Ba2As3O6F (P21/m), (102) surface plane, from the bulk band edges
functional: ML-DFT (r2SCAN)
ionization potential: 5.4 eV

KGdSe2 (I41/amd), (001) surface, from the bulk band edges
functional: ML-hybrid DFT (HSE06)
ionization potential: 5.0 eV

NaSn2MoF8 (P-1), (-111) surface plane, from the bulk band edges
functional: ML-hybrid DFT (HSE06)
ionization potential: 6.1 eV

MgZrO3 (P21/c), (110) surface plane, from the bulk band edges
functional: ML-DFT (r2SCAN)
ionization potential: 7.0 eV

ReAl3 (P42/mnm), (111) surface, from the bulk band edges
functional: ML-hybrid DFT (HSE06)
ionization potential: 4.4 eV

LiYP4O12 (C2/c), (010) surface plane, from the bulk band edges
functional: ML-DFT (r2SCAN)
ionization potential: 9.2 eV

LuCuZn2Te4 (R3m), (11-20) surface plane, from the bulk band edges
functional: ML-hybrid DFT (HSE06)
ionization potential: 5.0 eV

LiU3S4O4 (Cm), (010) surface plane, from the bulk band edges
functional: ML-hybrid DFT (HSE06)
ionization potential: 6.0 eV

ZnIn2O4 (Fd-3m), (110) surface, from the bulk band edges
functional: ML-DFT (r2SCAN)
ionization potential: 6.8 eV

Ba8PtHf7O24 (P-3m1), (0001) surface, from the bulk band edges
functional: ML-hybrid DFT (HSE06)
ionization potential: 5.2 eV

Sc2TiO5 (Cmc21), (010) surface plane, from the bulk band edges
functional: ML-hybrid DFT (HSE06)
ionization potential: 8.6 eV

GaSbS4 (Imma), (121) surface plane, from the bulk band edges
functional: ML-DFT (r2SCAN)
ionization potential: 6.3 eV